Learned estimates of DFT results for known or invented materials (not calculations)

When Ba₂Ag₃InAs₄ (P4̄m2, No. 115) is calculated with ML-r2SCAN+rVV10, the cohesive energy is 3.5 eV/atom.